# Estimates from a network trained on simulations for known or invented materials (not calculations)

1. amorphous P-doped SiO2 (7 cation % P): ML-r2SCAN+rVV10 (remark: a learned potential made the glass) formation energy -2.92 eV/atom
2. GaSb0.5As0.5/ZnTe0.8125Se0.1875 heterostructure, coherently strained to (001)-oriented InP: ML-HSE06 + SOC (remark: this method failed a lab check) hole barrier from the first layer into the second 0.48 eV
3. amorphous tin-indium-germanium (66 at.% Sn, 16 at.% In and 18 at.% Ge): ML-r2SCAN (remark: a learned potential made the glass) static dielectric constant 27.9
4. CaNb2O6 (100)/ZrSiO4 (110) stack: ML-r2SCAN+rVV10 with HSE06 band edges valence offset (film less substrate) 2.55 eV
5. SmMnFe2Sb2O11 [Cmmm]: ML-r2SCAN+U (remark: without LO-TO splitting) highest zone-center phonon 763 cm⁻¹
6. trigonal ScY2N3 [P-3m1], Au interstitial: an ML model of the study of a defect (r2SCAN, against HSE06's band edges) (remark: further charges may be stable) defect's formation energy in mid-gap, under the growth that favours it 5.91 eV
7. BeTa on an a-HfSiO4 substrate: ML-r2SCAN (remark: a learned potential made the glass; this method failed a lab check) effective work function 4.05 eV
8. orthorhombic ScBi3O6 [Cmc21]: ML-HSE06 with spin-orbit coupling where it matters, over all directions electron effective mass 0.88 electron masses
9. rhombohedral Pd8GeTe7(10-17) surface [R3m]: an ML model of the study of adsorption in HSE06+D4 (starting from r2SCAN's structures) adsorption energy of H by HSE06+D4 -0.13 eV
10. BaSe4O13 [C2/c]: ML-r2SCAN shear modulus 11.4 GPa
11. P42/nmc HfO2(001) on Pnnm OsP2(010), fit 2: ML-r2SCAN+rVV10 (remark: this method failed a lab check) work of separation 1.06 J/m²
12. CeO2 (111) with a Lu (10-10) overlayer: ML-r2SCAN+rVV10 with HSE06 band edges (remark: this method failed a lab check) electron barrier 0.69 eV
13. tetragonal Fe4BaSb2O12 [I4/m]: ML-r2SCAN+U and HSE06 static dielectric constant 16.4
14. TlInS2 (0001) with a NiTe2 (0001) overlayer: ML-r2SCAN+rVV10 with HSE06 band edges (remark: this method failed a lab check) electron barrier 0.56 eV
15. orthorhombic Pt5Mn [Cmmm]: ML-PBEsol phonon-limited resistivity at 300 K 13.2 μΩ cm
16. Zr2TiPtN [P4/mmm]: ML-r2SCAN predicted band gap 0.00 eV